Rough figures, taken from calculations and perturbed at random

Within approximate HSE06, the V_O defect and a vacant Al site on neighbouring sites in θ-Al2O3 (C2/m) is found to have a location of ε(-1/-2) above the valence band edge of 4.81 eV.
Within approximate HSE06, a Si_Hf substitution next to Ti at a Hf site in polar orthorhombic HfO2 (remark: the host may rearrange around Si_Hf–Ti_Hf(+2)) is found to have a thermodynamic +2/+1 level above the valence band of 0.9 eV.